Machine-learning estimates, not calculations

Y₅Si₃(0001) (P6₃/mcm)/MnPd(110) (P4/mmm) interface by ML-estimated r2SCAN+rVV10 → ideal work of separation 2.83 J/m2
Ti₃Al(0001) (P6₃/mmc)/Zr₂InN(0001) (P6₃/mmc) interface by ML-estimated r2SCAN+rVV10 → ideal work of separation 4.02 J/m2
Zr(0001) (P6₃/mmc)/Co₂MnSi(110) (Fm-3m) interface by ML-estimated r2SCAN+rVV10 → ideal work of separation 4.25 J/m2
zircon-structured HfSiO₄(101)/Ti(0001) interface by ML-estimated r2SCAN+rVV10 (remark: this method failed a lab check: a work of adhesion's change between two substrates) → ideal work of separation 2.4 J/m2
Fd-3m YPt2(111) on Fm-3m PbTe(100) by ML-estimated r2SCAN+rVV10 (remark: this method failed a lab check: work of separation) → ideal work of separation 1.75 J/m2
CuAl₂(211) (I4/mcm)/LiZn(100) (Fd-3m) interface by ML-estimated r2SCAN+rVV10 → ideal work of separation 2.02 J/m2
VNi₃(112) (I4/mmm)/Ni₃Sn₄(100) (C2/m) interface by ML-estimated r2SCAN+rVV10 → ideal work of separation 3.19 J/m2
Ti₂InN(0001) (P6₃/mmc)/YbPd(111) (Pm-3m) interface by ML-estimated r2SCAN+rVV10 → ideal work of separation 3.51 J/m2
I41/amd Sn(101) on Fd-3m Si(100) by ML-estimated r2SCAN+rVV10 (remark: this method failed a lab check: work of separation) → ideal work of separation 1.51 J/m2
ZrRu(110) (Pm-3m)/CuSe₂(101) (Pnnm) interface by ML-estimated r2SCAN+rVV10 → ideal work of separation 3.11 J/m2
ThIr₅(0001) (P6/mmm)/BaHCl(001) (P4/nmm) interface by ML-estimated r2SCAN+rVV10 (remark: this method failed a lab check: work of separation) → ideal work of separation 0.83 J/m2
CoSn(10-10) (P6/mmm)/TbZn(100) (Pm-3m) interface by ML-estimated r2SCAN+rVV10 → ideal work of separation 3.31 J/m2
VTc(100) (Pm-3m)/AlGaN₂(010) (Pmc2₁) [wurtzite (10-10)] interface by ML-estimated r2SCAN+rVV10 (remark: this method failed a lab check: work of separation) → ideal work of separation 3.11 J/m2
P-31m Ta2N(10-10) on P63/mmc Zn(10-10) by ML-estimated r2SCAN+rVV10 → ideal work of separation 2.82 J/m2
P63/mmc Ti2AlN(0001) on Fd-3m MgIn2S4(100) by ML-estimated r2SCAN+rVV10 (remark: this method failed a lab check: work of separation) → ideal work of separation 2.86 J/m2
V₃B₄(001) (Immm)/BaS(100) (Fm-3m) interface by ML-estimated r2SCAN+rVV10 (remark: this method failed a lab check: work of separation) → ideal work of separation 1.25 J/m2